1. In₀.₁₂₅Al₀.₈₇₅As₀.₉₃₇₅Sb₀.₀₆₂₅/In₀.₈₁₂₅Ga₀.₁₈₇₅As₀.₅P₀.₅ heterojunction (substrate: GaAs(001)): ML-HSE06 + spin-orbit coupling (remark: this method failed a lab check) hole barrier from the first layer into the second -0.25 eV
2. monoclinic Cs₂NbO₃ in C2/m, monoclinic: ML-r2SCAN meta-GGA shear modulus 11.1 GPa
3. trigonal PbNiAtO₆ in P312, trigonal: ML-HSE06 hybrid DFT predicted band gap 0.00 eV
4. tetragonal Y₂Ti₃Ga₃O₁₁F₅ in P4₂/m, tetragonal: ML-HSE06 hybrid DFT predicted band gap 4.50 eV